At the ML-r2SCAN on a learned potential's paths level, migration of the Mn vacancy in Mn3V3Se8 (R3m) (path: the easiest) shows a migration barrier of 0.7 eV. At the ML-DFT-r2SCAN level, SrMgTe2 (R-3m) (remark: without LO-TO splitting) shows a highest zone-center phonon of 209 cm-1. According to ML-r2SCAN with hybrid band edges, Hf0.7Y0.3O1.35N0.34 on 1L-MoS2 (remark: a learned potential made the glass; this method failed a lab check) has an electron barrier of 2.6 eV. At the ML-r2SCAN+rVV10 with HSE06 band edges level, a Pd(111) coating on LaInO3(010) shows an electron barrier of 2.5 eV. At the ML-r2SCAN+rVV10 level, amorphous Nb51Sb27S12Si10 (remark: a learned potential made the glass) shows a density of 6.9 g/cm³. At the ML-DFT-r2SCAN level, MgGa2 deposited on ZnO(0001) shows an interface energy of -2.6 J/m². According to ML-r2SCAN+U+rVV10, clinopyroxene CaMnGe2O6 (remark: without LO-TO splitting) has a highest zone-center phonon of 836 cm-1. According to ML-DFT-r2SCAN, a Ta2AgAs2(20-1) slab (C2/m) has a work function of 4.4 eV.